Estimates for ideal, clean interfaces

We ran surrogate r²SCAN+rVV10 on Pm-3m TbMg(100) on I4/mmm Ba2SnO4(001) (remark: this method failed a lab check: work of separation) and found that its ideal work of separation (W_sep) is 1.74 J/m2. We ran surrogate r²SCAN+rVV10 on Pm-3m ScPt3(100) on Fm-3m CaS(100) (remark: this method failed a lab check: work of separation) and found that its ideal work of separation (W_sep) is 1.64 J/m2. When NbPd₃(112) on ZrH₂(101) is calculated with surrogate r²SCAN+rVV10, the ideal work of separation (W_sep) is 2.87 J/m2. We ran surrogate r²SCAN+rVV10 on Fe₂B(001) on wurtzite CuI(11-20) (remark: this method failed a lab check: work of separation) and found that its ideal work of separation (W_sep) is 1.27 J/m2.